At the ML-r2SCAN+rVV10 with HSE06 band edges level, 1L PdS$_{2}$ in contact with Pt(111) (remark: this method failed a lab check) shows an n-SBH of 0.79 eV. According to ML-r2SCAN+rVV10 with HSE06 band edges, 1L PtS$_{2}$ in contact with Pt$_{3}$Sn(111) (remark: this method failed a lab check) has an n-SBH of 1.05 eV. At the ML-r2SCAN+rVV10 with HSE06 band edges level, 1L ZrS$_{3}$ in contact with MoSi$_{2}$(110) (remark: this method failed a lab check) shows an n-SBH of 0.10 eV. According to ML-r2SCAN+rVV10 with HSE06 band edges, monolayer Bi2Se3 on Al(100) (remark: this method failed a lab check) has an n-SBH of -0.80 eV. At the ML-r2SCAN+rVV10 with HSE06 band edges level, 1L SnS$_{2}$ in contact with Bi(0001) (remark: this method failed a lab check) shows an n-SBH of 0.20 eV. At the ML-r2SCAN+rVV10 with HSE06 band edges level, 1L SnO in contact with Ti$_{3}$C$_{2}$Cl$_{2}$ (remark: this method failed a lab check) shows an n-SBH of 2.50 eV. According to ML-r2SCAN+rVV10 with HSE06 band edges, monolayer SnO on Cu(100) (remark: this method failed a lab check) has an n-SBH of 1.59 eV. At the ML-r2SCAN+rVV10 with HSE06 band edges level, monolayer h-BN on TaS2 (remark: this method failed a lab check) shows an n-SBH of 3.99 eV. According to ML-r2SCAN+rVV10 with HSE06 band edges, 1L SnO in contact with Cu(110) (remark: this method failed a lab check) has an n-SBH of 1.64 eV. According to ML-r2SCAN+rVV10 with HSE06 band edges, 1L MoSSe (Se side down) in contact with RuAl(110) (remark: this method failed a lab check) has an n-SBH of 0.92 eV. According to ML-r2SCAN+rVV10 with HSE06 band edges, 1L WSe$_{2}$ in contact with Fe(100) (remark: this method failed a lab check) has an n-SBH of 0.50 eV. According to ML-r2SCAN+rVV10 with HSE06 band edges, 1L α-In$_{2}$Se$_{3}$ (tetrahedral In down) in contact with Ag(100) (remark: this method failed a lab check) has an n-SBH of 0.12 eV. At the ML-r2SCAN+rVV10 with HSE06 band edges level, monolayer GeS on TiN(110) (remark: this method failed a lab check) shows an n-SBH of 1.23 eV. At the ML-r2SCAN+rVV10 with HSE06 band edges level, monolayer ZrS2 on Tl(0001) (remark: this method failed a lab check) shows an n-SBH of 0.28 eV. At the ML-r2SCAN+rVV10 with HSE06 band edges level, 1L HfSe$_{2}$ in contact with Ta$_{2}$Se (remark: this method failed a lab check) shows an n-SBH of 0.18 eV. According to ML-r2SCAN+rVV10 with HSE06 band edges, monolayer SnS2 on TiS2 (remark: this method failed a lab check) has an n-SBH of 0.89 eV. At the ML-r2SCAN+rVV10 with HSE06 band edges level, 1L HfS$_{2}$ in contact with Cd(10$\bar{1}$0) (remark: this method failed a lab check) shows an n-SBH of 0.25 eV. According to ML-r2SCAN+rVV10 with HSE06 band edges, monolayer WSSe (Se side down) on NbSe2 (remark: this method failed a lab check) has an n-SBH of 1.97 eV. At the ML-r2SCAN+rVV10 with HSE06 band edges level, 1L WSSe (S side down) in contact with Au(111) (remark: this method failed a lab check) shows an n-SBH of 0.62 eV. At the ML-r2SCAN+rVV10 with HSE06 band edges level, monolayer PtSe2 on Zn(10-10) (remark: this method failed a lab check) shows an n-SBH of 0.74 eV. At the ML-r2SCAN+rVV10 with HSE06 band edges level, monolayer ZrS3 on ZrSiSe (remark: this method failed a lab check) shows an n-SBH of 0.29 eV. According to ML-r2SCAN+rVV10 with HSE06 band edges, monolayer GaSe on Cd(10-10) (remark: this method failed a lab check) has an n-SBH of 0.73 eV. According to ML-r2SCAN+rVV10 with HSE06 band edges, 1L h-BN in contact with Ru(0001) (remark: this method failed a lab check) has an n-SBH of 2.88 eV. At the ML-r2SCAN+rVV10 with HSE06 band edges level, 1L ZrSe$_{3}$ in contact with VTe$_{2}$ (remark: this method failed a lab check) shows an n-SBH of 0.42 eV. According to ML-r2SCAN+rVV10 with HSE06 band edges, 1L ZrS$_{2}$ in contact with Re(0001) (remark: this method failed a lab check) has an n-SBH of 0.44 eV. At the ML-r2SCAN+rVV10 with HSE06 band edges level, 1L MoSi$_{2}$N$_{4}$ in contact with NiTe$_{2}$ (remark: this method failed a lab check) shows an n-SBH of 0.95 eV. According to ML-r2SCAN+rVV10 with HSE06 band edges, 1L WSSe (Se side down) in contact with Sn(101) (remark: this method failed a lab check) has an n-SBH of 1.10 eV. According to ML-r2SCAN+rVV10 with HSE06 band edges, monolayer GaSe on Co(10-10) (remark: this method failed a lab check) has an n-SBH of 0.76 eV. At the ML-r2SCAN+rVV10 with HSE06 band edges level, 1L GeSe in contact with NiSi$_{2}$(110) (remark: this method failed a lab check) shows an n-SBH of 1.09 eV. According to ML-r2SCAN+rVV10 with HSE06 band edges, 1L SnSe$_{2}$ in contact with Cu(110) (remark: this method failed a lab check) has an n-SBH of 0.22 eV. According to ML-r2SCAN+rVV10 with HSE06 band edges, 1L arsenene in contact with Ni(111) (remark: this method failed a lab check) has an n-SBH of 0.86 eV. At the ML-r2SCAN+rVV10 with HSE06 band edges level, 1L BiOI in contact with VN(100) (remark: this method failed a lab check) shows an n-SBH of -0.51 eV.